ML estimates (not first-principles results)

amorphous Zn35Si35Lu30 oxide by ML-r2SCAN+rVV10 (remark: a learned potential made the glass) → E_form -2.83 eV/atom
orthorhombic Ti2Cu3Si19Mo9 (C222) by ML-PBEsol → incompressibility 204 GPa
tetragonal CaAuIr2Al (I-4m2) by ML-r²SCAN → modulus of rigidity (G) 37.5 GPa
melt-quenched amorphous Si4Sb28Te34O34 by ML-r2SCAN+rVV10 (remark: a learned potential made the glass) → E_form -0.71 eV/atom
(100)-oriented tetragonal KDyW2O8 surface (I-4) by ML-r²SCAN → surface energy σ 0.68 J m-2
monoclinic Hf5WO13 (C2) by ML-HSE06 (remark: without LO-TO splitting) → maximum zone-center phonon frequency (no LO-TO splitting) 875 cm⁻¹
monoclinic Mg3In2GaAs3Se3 (Pm), temperature: 300 by ML-r²SCAN → average lattice thermal conductivity κL at 300 K without isotope scattering (Boltzmann transport equation, r2SCAN) 9.5 W/(m·K)
cubic PbCrO3 (Pm-3m) by ML-r2SCAN+U → modulus of rigidity (G) 86 GPa
stannite-type Ag2ZnSnS4, vacant zinc site (Va_Zn) by ML-HSE06 (remark: further charges may be stable) → acceptor ionization energy (1-/0) 0.41 eV
cubic CaLaMgGa (Fm-3m) by ML-r²SCAN → unscreened plasma frequency 3.06 eV
a-SiO2/(Ho,Ca)Ox/a-HfO2 (Ho:Ca = 75:25 in the interlayer) by ML-r²SCAN (remark: a learned potential made the glass; this method failed a lab check; the HfO2 is largely crystalline) → threshold voltage shift -0.503 V
Sr4NiZn (C2/c) by ML-r2SCAN+rVV10 → unscreened plasma frequency 2.17 eV
(11-20)-oriented rhombohedral LiBiO3 surface (R-3) by ML-r²SCAN → surface energy σ 0.75 J m-2
RbKNi(CN)4 (C2/c) by ML-r²SCAN → total (electronic + ionic) dielectric constant 4.77
monoclinic La8Cu2BiSe5S6 (Cc) by ML-r2SCAN+rVV10 → enthalpy of formation -2.06 eV/atom
orthorhombic Sr3CuN3 (Cmcm) by ML-r²SCAN (remark: without LO-TO splitting) → maximum zone-center phonon frequency (no LO-TO splitting) 652 cm⁻¹